Estimated by a model fitted to DFT

Q: What does ML-predicted DFT-HSE06 give for the Zr–Fe complex (Zr<sub>Si</sub>–Fe<sub>i</sub>) in zircon-type HfSiO<sub>4</sub> (remark: shallow levels aren't counted)?
A: The trap level E<sub>t</sub> − E<sub>v</sub> (4+/3+) is 0.32 eV.